Estimated by a model fitted to DFT

ML-predicted r2SCAN+rVV10 run on cesium(100) on V₃B₄(001) finished: work of separation (WoS) = 0.48 J m⁻²
ML-predicted r2SCAN+rVV10 run on Ti₆O(0001) on rhodium(100) finished: work of separation (WoS) = 6.56 J m⁻²
ML-predicted r2SCAN+rVV10 run on potassium sulfide (111) on lead bromide (001) finished: work of separation (WoS) = 0.45 J m⁻²
ML-predicted r2SCAN+rVV10 run on aluminum(111) on NaRhO₂(0001) (remark: this method failed a lab check: work of separation) finished: work of separation (WoS) = 0.71 J m⁻²